These calculated values have been blurred a little, so none is exact

Calculations on N on the Si sublattice in the first coordination shell of Sn at a site normally held by Si in diamond cubic Si (space group Fd-3m) with approximate HSE06 yield a binding energy (positive if they attract) (N_Si(0) + Sn_Si(0) → N_Si–Sn_Si(0)) of 0.43 eV.